ML-r2SCAN+U predicts that La3Mn2Te7 [Fmmm] has an estimated bandgap energy of 0.00 eV.
ML-DFT (r2SCAN) predicts that V3Ag [Cmmm] has an estimated bandgap energy of 0.00 eV.
ML-OFR2 predicts that RuPt₁₅Si₈ [R3m, no. 160] has an estimated bandgap energy of 0.00 eV.
ML-DFT (r2SCAN) gives Zn₂Ge₂AsP₃ [C2, no. 5] an estimated bandgap energy of 1.32 eV.
ML-DFT (r2SCAN) predicts that Ga7P3 [R-3] has an estimated bandgap energy of 0.00 eV.
ML-DFT (r2SCAN) predicts that Hf3Hg [P6322] has an estimated bandgap energy of 0.00 eV.
ML-r2SCAN+rVV10 gives BaP₂ [Pc, no. 7] an estimated bandgap energy of 0.73 eV.
ML-r2SCAN+rVV10 predicts that ordered GaTe₀.₅S₀.₅ [Fm-3m, no. 225] has an estimated bandgap energy of 0.00 eV.